{"compound": "SrRh2P2", "space_group": "I4/mmm", "method": "ML-DFT-r2SCAN", "ρ(300 K) [μΩ-cm]": 42}
{"compound": "TaGa2", "space_group": "P6222", "method": "ML-PBEsol with spin–orbit coupling", "ρ(300 K) [μΩ-cm]": 33}
{"compound": "Sc5PtGa4", "space_group": "P4/mmm", "method": "ML-DFT-r2SCAN", "ρ(300 K) [μΩ-cm]": 36}
{"compound": "Ti2Ga", "space_group": "I4/mcm", "method": "ML-DFT-r2SCAN", "ρ(300 K) [μΩ-cm]": 48}
{"compound": "GeIrRu", "space_group": "P3m1", "method": "ML-PBEsol with spin–orbit coupling", "ρ(300 K) [μΩ-cm]": 17}
{"compound": "Sc6Zr2N7", "space_group": "Fm-3m", "method": "ML-DFT-r2SCAN", "ρ(300 K) [μΩ-cm]": 21}
{"compound": "YFe4Nb", "space_group": "P6/mmm", "method": "ML-DFT-PBEsol", "ρ(300 K) [μΩ-cm]": 44}
{"compound": "GeBi2PtO8", "space_group": "R-3m", "method": "ML-DFT-PBEsol", "ρ(300 K) [μΩ-cm]": 57}
{"compound": "ScNi3BS", "space_group": "P2/m", "method": "ML-DFT-r2SCAN", "ρ(300 K) [μΩ-cm]": 41}
{"compound": "trivanadium silicide", "space_group": "I4/mmm", "method": "ML-DFT-r2SCAN", "ρ(300 K) [μΩ-cm]": 62}
{"compound": "GdFe2", "space_group": "Fd-3m", "method": "ML-DFT-PBEsol", "ρ(300 K) [μΩ-cm]": 31}
{"compound": "Zr8AlNi3C4", "space_group": "Pmm2", "method": "ML-DFT-r2SCAN", "ρ(300 K) [μΩ-cm]": 74}